# Values estimated by a neural network for possibly hypothetical materials

* InAs1−xPx (x = 0.6875)/InxAl1−xAs (x = 0.6875) heterostructure, pseudomorphic on GaSb(001): ML-HSE06 with spin–orbit coupling estimated bandgap of InAs0.3125P0.6875 0.7 eV
* InAs1−xSbx (x = 0.1875)/In0.125Al0.8125Ga0.0625As heterostructure, pseudomorphic on GaSb(001): ML-HSE06 with spin–orbit coupling estimated bandgap of InAs0.8125Sb0.1875 0.11 eV